Machine-learned estimates follow: all values approximate what the named method would give, and none is a calculation or measurement. Some random noise has been added.

For a system consisting of a pair of adjacent defects in SiGe comprising the N-on-Ge substitution and Mn occupying one Ge site (remark: all defects neutral), the ML-predicted HSE06 pair binding energy is 1.6 eV.
For the Ti interstitial bound to the Se3V complex in Si, ML-predicted HSE06 gives the interstitial binding energy (relative to the existing neutral cluster and a distant neutral interstitial, positive if bound) as 1.3 eV.
For the defect-defect binding energy for Si containing a single Hf atom replacing Si and the Au_Si substitutional defect as nearest neighbours (remark: all defects neutral), the ML-predicted HSE06 value is 1.3 eV.
With ML-predicted HSE06, the trap binding energy (last interstitial only, all species neutral, positive if trapped) for the Pd interstitial held at a vacant site bordered by three In in substitutional positions in Ge (Fd-3m) is 1.9 eV.
The value we adopt for the ML-predicted HSE06 pair binding energy of a single Al interstitial directly beside substitutional P in germanium (remark: all defects neutral) is 0.9 eV.
